Machine-learning estimates, not calculations

formula & symmetry & case & theory & remark & result \\
\hline
monoclinic hafnium(IV) oxide & P2$_1$/c & carbon–arsenic complex ($\mathrm{C_{O}}$–$\mathrm{As_{Hf}}$) & ML-HSE & - & association energy for ($\mathrm{As_{Hf}}$-$\mathrm{C_{O}}$)[+] formed from $\mathrm{As_{Hf}}$[+] + $\mathrm{C_{O}}$[0] (> 0 is attractive) 2.92 eV \\
2H-moly disulfide & - & rhenium–rhenium complex ($\mathrm{Re_{Mo}}$–$\mathrm{Re_{Mo}}$) & surrogate HSE & shallow levels aren't counted & (+/0) charge transition level above the VBM 0.77 eV \\
hafnium zirconate & Pc & oxygen–nitrogen complex ($\mathrm{O_{i}}$–$\mathrm{N_{O}}$), compositionally ordered alloy & estimated HSE & - & association energy for ($\mathrm{N_{O}}$-$\mathrm{O_{i}}$)[−] formed from $\mathrm{N_{O}}$[−] + $\mathrm{O_{i}}$[0] (> 0 is attractive) 0.73 eV \\
CuAu-I ordered InGaAs2 & P-4m2 & Ca on In's site next to Sr on Ga's site, an ordered alloy & estimated HSE & shallow levels aren't counted & (−/2−) charge transition level above the VBM 0.43 eV \\
strontium titanium trioxide & I4/mcm & arsenic interstitial migration, tetragonal, charge state +1 & ML-estimated r²SCAN & - & migration barrier 1.13 eV \\
Cu2O & Pn-3m & Ba on Cu's site next to interstitial C & surrogate HSE & - & association energy for neutral pair from neutral constituents (> 0 is attractive) 1.57 eV \\
germanium-I & - & iron–arsenic complex ($\mathrm{Fe_{i}}$–$\mathrm{As_{Ge}}$) & ML-estimated HSE & - & association energy for ($\mathrm{As_{Ge}}$-$\mathrm{Fe_{i}}$)[2+] formed from $\mathrm{As_{Ge}}$[+] + $\mathrm{Fe_{i}}$[+] (> 0 is attractive) -0.28 eV \\
3C-carborundum & F$\bar{4}$3m & gallium–boron complex ($\mathrm{Ga_{C}}$–$\mathrm{B_{C}}$) & estimated HSE & shallow levels aren't counted & (−/2−) charge transition level above the VBM 2.04 eV \\
rutile germanium(IV) oxide & - & barium–aluminum complex ($\mathrm{Ba_{Ge}}$–$\mathrm{Al_{Ge}}$) & ML-HSE & shallow levels aren't counted & (2+/+) charge transition level above the VBM 0.04 eV \\
ceria (ceric oxide) & - & nitrogen–cobalt complex ($\mathrm{N_{i}}$–$\mathrm{Co_{i}}$) & surrogate HSE & - & association energy for ($\mathrm{Co_{i}}$-$\mathrm{N_{i}}$)[2+] formed from $\mathrm{Co_{i}}$[2+] + $\mathrm{N_{i}}$[0] (> 0 is attractive) 0.85 eV \\
monoclinic zirconium(IV) oxide & - & zirconium–chlorine complex ($\mathrm{Zr_{i}}$–$\mathrm{Cl_{i}}$) & ML-predicted HSE & - & association energy for ($\mathrm{Cl_{i}}$-$\mathrm{Zr_{i}}$)[+] formed from $\mathrm{Cl_{i}}$[−] + $\mathrm{Zr_{i}}$[2+] (> 0 is attractive) 1.04 eV \\
hexagonal lanthanum sesquioxide & - & nitrogen–nitrogen complex ($\mathrm{N_{O}}$–$\mathrm{N_{O}}$) & estimated HSE & shallow levels aren't counted & (2+/+) charge transition level above the VBM 2.54 eV \\
diamond cubic elemental silicon & - & vanadium at an interstitial site neighboring sodium at an interstitial site & estimated HSE & - & association energy for neutral pair from neutral constituents (> 0 is attractive) 0.57 eV \\
gallium monophosphide & F$\bar{4}$3m & silicon interstitial migration, zinc-blende, charge state 0 & ML-estimated r²SCAN & - & migration barrier 0.77 eV \\
hafnon (hafnium(IV) silicate) & - & vacancy–lanthanum complex ($\mathrm{Vac_{O}}$–$\mathrm{La_{Hf}}$) & ML-estimated HSE & - & association energy for Fermi level at the valence band maximum (> 0 is attractive) 0.47 eV \\
aluminum(III) oxide & R$\bar{3}$c & diffusion of the $\mathrm{W_{Al}}$-$\mathrm{Vac_{Al}}$ complex, corundum, charge state -2 & ML-estimated r²SCAN & - & migration barrier 3.05 eV \\
alpha-quartz silicon(IV) oxide & - & nitrogen–fluorine complex ($\mathrm{N_{i}}$–$\mathrm{F_{i}}$) & ML-predicted HSE & shallow levels aren't counted & (+/0) charge transition level above the VBM 1.96 eV \\
beta-trisilicon tetranitride & - & lithium–oxygen complex ($\mathrm{Li_{i}}$–$\mathrm{O_{N}}$) & ML-predicted HSE & - & association energy for Fermi level in the middle of the gap (> 0 is attractive) -0.61 eV \\
zinc-blende gallium monoarsenide & F$\bar{4}$3m & tungsten–tellurium complex ($\mathrm{W_{Ga}}$–$\mathrm{Te_{As}}$) & ML-predicted HSE & - & association energy for neutral pair from neutral constituents (> 0 is attractive) 0.77 eV \\
Pt & Fm-3m & Zr migration by the vacancy mechanism, fcc, on Pt's site, paired with a vacancy of Pt & ML-estimated r²SCAN & - & migration barrier 1.42 eV \\
zinc-blende SiGe & - & nitrogen–antimony complex ($\mathrm{N_{i}}$–$\mathrm{Sb_{Si}}$), compositionally ordered alloy & ML-predicted HSE & - & association energy for neutral pair from neutral constituents (> 0 is attractive) 1.06 eV \\
α-tin(II) oxide & - & iron–lanthanum complex ($\mathrm{Fe_{i}}$–$\mathrm{La_{Sn}}$) & surrogate HSE & - & association energy for Fermi level in the middle of the gap (> 0 is attractive) 0.77 eV \\
anatase TiO2 & I41/amd & Al on Ti's site next to Na on Ti's site & ML-HSE & - & association energy for neutral pair from neutral constituents (> 0 is attractive) 1.06 eV \\
gallium mononitride & P6$_3$mc & tellurium interstitial migration, wurtzite, charge state +2 & ML-predicted HSE & - & migration barrier 1.34 eV \\